Estimated by a model fitted to DFT

wurtzite BeO (space group P6$_{3}$mc), Cl on the O site next to Cl on the O site by ML-estimated HSE (remark: shallow levels aren't counted) => (0/2+) level relative to the valence band maximum 7.36 eV
monoclinic ZrO$_{2}$, La on the Zr site next to S on the O site by ML-HSE => E$_{bind}$ (energy released on pairing) for neutral defects 1.4 eV
4H-SiC (space group P6$_{3}$mc), Nb$_{i}$ diffusion, doubly positive by estimated HSE => migration barrier 2.79 eV
monoclinic HfO2 (space group P21/c), interstitial Cu next to interstitial Fe by ML-estimated HSE (remark: shallow levels aren't counted) => (3-/2-) level relative to the valence band maximum 5.63 eV
hexagonal La$_{2}$O$_{3}$ (space group P$\bar{3}$m1), Bi$_{i}$ diffusion, singly positive by ML-r²SCAN => migration barrier 0.82 eV
2H-WS2 (space group P63/mmc), As on S's site next to Nb on W's site by estimated HSE (remark: shallow levels aren't counted) => (2-/-) level relative to the valence band maximum 0.94 eV
diamond cubic Si (space group Fd$\bar{3}$m), substitutional P dopant next to Be in an interstitial position by surrogate HSE => E$_{bind}$ (energy released on pairing) for P$_{Si}^{+}$ + Be$_{i}^{0}$ -> (P$_{Si}$–Be$_{i}$)$^{+}$ 0.28 eV
BN (space group F$\bar{4}$3m), Ge on the B site next to Hf on the B site by ML-HSE => E$_{bind}$ (energy released on pairing) for neutral defects 1.75 eV
HfSiO$_{4}$ (space group I4$_{1}$/amd), Re on the Hf site next to S on the O site by ML-predicted HSE (remark: shallow levels aren't counted) => (5+/7+) level's depth below the conduction band minimum 7.12 eV
α-Al2O3 (space group R-3c), Li on Al's site next to interstitial O by ML-predicted HSE (remark: shallow levels aren't counted) => (0/+) level relative to the valence band maximum 0.92 eV
monoclinic Ga$_{2}$O$_{3}$, Fe in an interstitial position next to Na in an interstitial position by ML-predicted HSE => E$_{bind}$ (energy released on pairing) for Fermi level at the host's own trapped hole's level -0.57 eV
Ge (space group Fd-3m), Sb migration by the interstitial mechanism, diamond-cubic, charge 0 by ML-predicted r²SCAN => migration barrier 0.74 eV
Si2N2O (space group Cmc21), Sr on Si's site next to a vacancy of Si by surrogate HSE (remark: shallow levels aren't counted) => (4-/3-) level relative to the valence band maximum 4.09 eV
cubic Y$_{2}$O$_{3}$, P on the Y site next to Ta on the Y site by ML-predicted HSE => E$_{bind}$ (energy released on pairing) for P$_{Y}^{2-}$ + Ta$_{Y}^{0}$ -> (P$_{Y}$–Ta$_{Y}$)$^{2-}$ 1.63 eV
diamond-cubic C (space group Fd$\bar{3}$m), Cu$_{i}$ diffusion, singly negative by ML-HSE => migration barrier 1.94 eV
wurtzite GaN (space group P63mc), Br on N's site next to C on N's site by surrogate HSE => E$_{bind}$ (energy released on pairing) for Br$_{N}^{2+}$ + C$_{N}^{-}$ -> (Br$_{N}$–C$_{N}$)$^{+}$ 1.01 eV
alpha-SnO, Cd on the Sn site next to Ti on the Sn site by ML-predicted HSE (remark: shallow levels aren't counted) => (2-/0) level relative to the valence band maximum 0.46 eV
ZnTe (space group F-43m), Fe migration by the interstitial mechanism, zinc-blende, charge +3 by surrogate r²SCAN => migration barrier 0.8 eV
CdTe (space group F-43m), C migration by the interstitial mechanism, zinc-blende, charge +2 by ML-predicted r²SCAN => migration barrier 0.79 eV
garnet Y$_{3}$Al$_{5}$O$_{12}$ (space group Ia$\bar{3}$d), Cr$_{i}$ diffusion, singly positive by ML-predicted r²SCAN => migration barrier 0.62 eV
zinc-blende AlAs (space group F$\bar{4}$3m), W$_{i}$ diffusion, net charge +4 by estimated r²SCAN => migration barrier 1.9 eV
rutile GeO$_{2}$ (space group P4$_{2}$/mnm), N on the O site next to Ta on the Ge site by ML-predicted HSE => E$_{bind}$ (energy released on pairing) for N$_{O}^{5+}$ + Ta$_{Ge}^{+}$ -> (N$_{O}$–Ta$_{Ge}$)$^{6+}$ -1.19 eV
ZB GaAs, C on the As site next to Lu on the Ga site by surrogate HSE => E$_{bind}$ (energy released on pairing) for neutral defects 0.25 eV
α-quartz SiO$_{2}$ (space group P3$_{2}$21), Hf$_{i}$ diffusion, singly positive by ML-estimated r²SCAN => migration barrier 1.06 eV